Estimates, from a fitted model

Columns: ML-estimated thermal conductivity λ [W/(m K)]; ML-estimated bulk modulus [GPa]
TmDyK3Sb3: 1.1 28.1
Y2Si2S7: 1.9 51
NbZr2Bi: 15 111
Ce5In3: 1.4 44.2
NaCuS: 1.5 47.5
ordered Cd2Sn0.75Ge0.25: 23 50
EuSbS2O: 1.6 64
Sr0.17Pb0.83F2: 0.8 60
CeSnSb: 4.5 62
Be5K2Sb4: 5.2 39.0
Ba4Zr3Te10: 0.50 41.6
SiAg2Se3: 0.22 46.8
BaLiP3O9: 1.4 51
V0.2Ta0.8Se2: 3.0 47.9
SmTe2Ag: 0.9 45.4
Cu1.23Al0.77Se1.9: 2.6 68
GaTmO3: 7.3 185
SnIn5Sb3O: 1.5 53
BiKTe2: 0.78 28.4
Te0.97Se0.03: 1.4 19.7
CrZnCo4O8: 3.1 147
IrZr2Ba4O10: 2.1 126
TbNaSe2 (R-3m, No. 166): 2.6 40.7
SnNiNb: 6.7 147
CaLi4SO6: 2.2 62
Na3GaAs3 (P21/c): 1.1 29.2
Li6O25Se2W6: 1.6 62
YAsS2O: 2.1 54
Sm2Lu2Er2C6O21: 1.8 119
MnTiPr2O6: 2.4 155
Cd3Te3Ge3As8: 1.1 45.7
PPtSb: 15 189